# Properties predicted by machine learning for possibly hypothetical materials (not first-principles results)

Calculations on MgAs3O11 (C2/c) with ML-r2SCAN+U yield a K0 of 32 GPa.